Q: What does ML-DFT-r2SCAN give for non-crystalline Sn0.42Zn0.4Ga0.1In0.08O1.51 (remark: a learned potential made the glass)?
A: The static dielectric constant is 14.4.

Task: estimate the ML-DFT-r2SCAN result for non-crystalline yttrium zirconium hafnium oxynitride (Y0.38Zr0.32Hf0.3O1.122N0.458) (remark: a learned potential made the glass).
Answer: static dielectric constant 23.0

Q: What does ML-r²SCAN+rVV10 give for monoclinic In4SnS7 [Pc, monoclinic]?
A: The hole mass is 2.57 m_e.

Task: estimate the ML-DFT-r2SCAN result for Na2Tm2Mg2FeO10 [I4mm] (remark: 4f levels left out).
Answer: estimated band gap 0.08 eV

Q: What does ML-DFT-PBEsol give for tetragonal Hf4Si3AsTe4 [P-42m, tetragonal]?
A: The resistivity at 300 K is 15.4 μΩ cm.

Task: estimate the ML-r²SCAN+rVV10 result for orthorhombic SrCa8Mg9Sb12 [C222_1, orthorhombic] (evaluated at temperature T = 300 K).
Answer: isotopically pure lattice thermal conductivity 1.73 W/(m K)

Task: estimate the ML-DFT-r2SCAN result for Mg4CdS5 [Cmc21].
Answer: hole mass 1.99 m_e

Q: What does ML-r²SCAN+rVV10 with HSE06 band edges give for Mo(110) in contact with B2O3(01−11)?
A: The electron barrier is 3.25 eV.

Task: estimate the ML-HSE06 with spin–orbit coupling result for Zn0.1875Cd0.8125Se/In0.25Ga0.75As on In0.875Al0.125P(001) (remark: this method failed a lab check).
Answer: electron barrier from the first layer into the second 0.07 eV

Q: What does ML-DFT-HSE06 give for tetragonal NiCuP [P4/nmm, tetragonal]?
A: The estimated band gap is 0.00 eV.

Q: What does ML-DFT-r2SCAN give for cubic MnInCr4S8 [F-43m, cubic]?
A: The shear modulus is 30.3 GPa.

Task: estimate the ML-r²SCAN+rVV10 result for tetragonal LiAg2VS4 [I-4, tetragonal].
Answer: shear modulus 10.4 GPa

Q: What does ML-DFT-r2SCAN give for the (110) surface of CsLiAu2 [I-42d]?
A: The ionization potential is 3.53 eV.

Task: estimate the ML-r²SCAN+U result for triclinic CuCr2O6 [P-1, triclinic].
Answer: hole mass 3.5 m_e

Task: estimate the ML-DFT-r2SCAN result for Zr10AuMn5 [I422].
Answer: plasma frequency 1.75 eV

Q: What does ML-r²SCAN with HSE06's shift give for non-crystalline magnesium lutetium oxynitride (Mg0.74Lu0.26O0.836N0.196) (remark: a learned potential made the glass; this method failed a lab check)?
A: The estimated Tauc gap is 3.40 eV.

Task: estimate the ML-DFT-r2SCAN result for a neutral missing Zn atom in tetragonal W5Zn3 [I4/mcm, tetragonal] (Zn-rich conditions).
Answer: formation energy 1.55 eV

Task: estimate the ML-r²SCAN+rVV10 with HSE06 band edges result for cubic CaO(100) deposited on orthorhombic Te2SO7(010).
Answer: valence offset (film less substrate) 3.56 eV

Task: estimate the ML-DFT-r2SCAN result for monoclinic Li4TiSnO6 [Cc, monoclinic].
Answer: estimated band gap 3.87 eV

Q: What does ML-DFT-r2SCAN give for the (118) surface of Pd7SnSb2 [I4/mmm]?
A: The adsorption energy of O by r2SCAN is 1.35 eV.

Task: estimate the ML-r²SCAN+rVV10 result for tetragonal Rb6InP2 [P-4m2, tetragonal].
Answer: estimated band gap 0.00 eV

Q: What does ML-r²SCAN with hybrid band edges give for B0.8Mg0.2O1.4 on top of Si3Ge (remark: a learned potential made the glass; this method failed a lab check)?
A: The electron barrier is 3.40 eV.

Q: What does ML-DFT-r2SCAN give for tetragonal Zr2N [I4_1/amd, tetragonal]?
A: The resistivity at 300 K is 47 μΩ cm.

Task: estimate the ML-r²SCAN+rVV10, from the Fermi surface result for NaZr4Sc2As2O3 [R3m].
Answer: mean plasma frequency 2.36 eV

Task: estimate the ML-r²SCAN+rVV10 result for Y18Sc12Sn10Sb5Te15 [P4/mmm].
Answer: plasma frequency 2.64 eV

Q: What does ML-DFT-r2SCAN give for rhombohedral ScSbO3 [R3m, rhombohedral]?
A: The estimated band gap is 3.87 eV.

Task: estimate the ML-r²SCAN+rVV10 result for the (120) face of orthorhombic BaGeSi3O9 [Ama2, orthorhombic].
Answer: ionization potential 6.46 eV

Task: estimate the ML model of a learned potential result for amorphous As45Si11Te44.
Answer: density 4.88 g/cm³

Task: estimate the ML-r²SCAN+rVV10 result for Pm-3m SrTl(110) on Fddd Sc2Te3(001) (remark: this method failed a lab check).
Answer: work of separation 1.09 J/m²

Q: What does ML-DFT-r2SCAN give for amorphous Al45La25Lu22Hf8 oxide (remark: a learned potential made the glass)?
A: The static dielectric constant is 14.8.

Task: estimate the ML-r²SCAN+rVV10 with HSE06 band edges result for tetragonal HgCdTe2(001) [zincblende (100)] deposited on cubic SiGe(110).
Answer: valence offset (film less substrate) -0.40 eV

Q: What does ML-DFT-HSE06 give for interstitial O in HTmO2 [R-3m] (remark: further charges may be stable; 4f levels left out)?
A: The transition level above valence band (+1/0) is 0.95 eV.